A fitted model's guesses for possibly hypothetical materials (not simulated directly)

crystal & method & Ec − EF at the interface [eV] \\
\hline
Ir(001) on PbF2(111) (fluorite structure) & ML-r2SCAN+rVV10 with HSE06 band edges & 3.0 \\
Sb(0001) on Ta3N5(011) (pseudobrookite structure) & ML-r2SCAN+rVV10 with HSE06 band edges & 0.1 \\
Cr(110) on Si2N2O(110) (sinoite structure) & ML-r2SCAN+rVV10 with HSE06 band edges & 3.8 \\
CuAu(101) on ZrO2(101) (tetragonal zirconia structure) & ML-r2SCAN+rVV10 with HSE06 band edges & 1.8 \\
Mg(0001) on KCl(001) (rock salt structure) & ML-r2SCAN+rVV10 with HSE06 band edges & 2.5 \\
Ta(110) on HfSiO4(101) (zircon structure) & ML-r2SCAN+rVV10 with HSE06 band edges & 2.7 \\
V(110) on SiC(11−20) (4H structure) & ML-r2SCAN+rVV10 with HSE06 band edges & 1.3 \\
Cu(111) on InTaO4(−111) (wolframite structure) & ML-r2SCAN+rVV10 with HSE06 band edges & 2.1 \\
Na(110) on Nb2O5(110) (B-type pentoxide structure) & ML-r2SCAN+rVV10 with HSE06 band edges & 0.3 \\
Ir(111) on In2O3(11−20) (corundum structure) & ML-r2SCAN+rVV10 with HSE06 band edges & -0.1 \\
Sn(100) on ThO2(111) (fluorite structure) & ML-r2SCAN+rVV10 with HSE06 band edges & 2.5 \\
Bi(0001) on CaTiO3(100) (orthorhombic perovskite structure) & ML-r2SCAN+rVV10 with HSE06 band edges & 0.5 \\
Pt3Sn(111) on BaWO4(101) (scheelite structure) & ML-r2SCAN+rVV10 with HSE06 band edges & 3.1 \\
Na(110) on GaN(11−20) (wurtzite structure) & ML-r2SCAN+rVV10 with HSE06 band edges & 0.9 \\
Tl(0001) on NaTaO3(120) (orthorhombic perovskite structure) & ML-r2SCAN+rVV10 with HSE06 band edges & -0.1 \\
Sb(0001) on BaO(001) (rock salt structure) & ML-r2SCAN+rVV10 with HSE06 band edges & 2.2 \\